Estimated by a model fitted to DFT

Pm-3m YbPd(110) on C2/c GdNbO4(110) by ML-estimated r2SCAN+rVV10 (remark: this method failed a lab check: work of separation) => work of separation 1.73 J/m²
PrHg(110)/praseodymium aluminate (10-14) interface by ML-estimated r2SCAN+rVV10 (remark: this method failed a lab check: work of separation) => work of separation 1.34 J/m²
platinum silicide (100)/InGaAs2(100) [zincblende (110)] interface by ML-estimated r2SCAN+rVV10 (remark: this method failed a lab check: work of separation) => work of separation 1.9 J/m²
Zr2InN(0001)/MgB9N(0001) interface by ML-estimated r2SCAN+rVV10 (remark: this method failed a lab check: work of separation) => work of separation 3.52 J/m²
trivanadium silicide (110)/boron arsenide (110) interface by ML-estimated r2SCAN+rVV10 (remark: this method failed a lab check: work of separation) => work of separation 4.25 J/m²
yttrium(0001) bonded to Si-terminated X1 oxyorthosilicate-structured lanthanum oxyorthosilicate (010) by ML-estimated r2SCAN+rVV10 (remark: this method failed a lab check: a work of adhesion's change between two substrates) => work of separation 1.36 J/m²
I41md TaP(001) on Fm-3m K2Se(110) by ML-estimated r2SCAN+rVV10 (remark: this method failed a lab check: work of separation) => work of separation 1.19 J/m²
Ba2ZrS4(001)/Hf2N2S(01-11) interface by ML-estimated r2SCAN+rVV10 => work of separation 0.64 J/m²